Estimates, from a fitted model

Typical ML-estimated melting point of PrAs6: 1107 kelvin